amorphous 66SnO2–21SiO2–13ZnO (mol%) was studied in ML-r²SCAN+rVV10 (remark: a learned potential made the glass), where its modulus of elasticity equals 106 GPa. amorphous As14Sb10S51Se25 was studied in ML-r²SCAN+rVV10 (remark: a learned potential made the glass), where its modulus of elasticity equals 14.3 GPa. amorphous 78.6Sc2O3–21.4ZrO2 (mol%) was studied in ML-r²SCAN+rVV10 (remark: a learned potential made the glass), where its modulus of elasticity equals 140 GPa. Within ML-r²SCAN+rVV10, amorphous Ge10As10Sb4Te76 (remark: a learned potential made the glass) is found to have a modulus of elasticity of 19.5 GPa. amorphous 72.9HfO2–22.9GeO2–4.2Nb2O5 (mol%) was studied in ML-r²SCAN+rVV10 (remark: a learned potential made the glass), where its modulus of elasticity equals 122 GPa. Within ML-r²SCAN+rVV10, amorphous Si0.54Al0.46O0.322N0.965 (remark: a learned potential made the glass) is found to have a modulus of elasticity of 218 GPa. Mo67Ir33 glass was studied in ML-r2SCAN meta-GGA (remark: a learned potential made the glass; the modulus is about 15% above a fully relaxed glass's), where its modulus of elasticity equals 195 GPa. Within ML-r²SCAN+rVV10, amorphous 57.5Bi2O3–42.5TiO2 (mol%) (remark: a learned potential made the glass) is found to have a modulus of elasticity of 57 GPa.